## monoclinic Au2PdV3 [C2/m, no. 12], (0 1 0) surface
ML-r2SCAN results
work function Φ: 4.45 eV

## orthorhombic Ba3Al4H12O3 [Cmc2_1, no. 36], interstitial barium diffusion, ion charge: 2, path: the easiest
ML-r²SCAN on a learned potential's paths results
barrier height for migration: 1.55 eV

## V3Ir on 4H-SiC(0001)
ML-r2SCAN results
energy per unit interface area: 2.07 J m-2

## lanthanum hafnium aluminum tantalum oxide glass (La0.37Hf0.32Al0.24Ta0.07O1.73)
ML-r²SCAN with HSE06's shift results
remark: a learned potential made the glass; this method failed a lab check
predicted Tauc-plot optical bandgap: 5.39 eV